1. monolayer MoSi2N4 on Cu(100): ML-r2SCAN+rVV10 unrelaxed work of adhesion 0.50 J m⁻²
2. arsenene monolayer supported on Tl(10-10): ML-r2SCAN+rVV10 unrelaxed work of adhesion 0.42 J m⁻²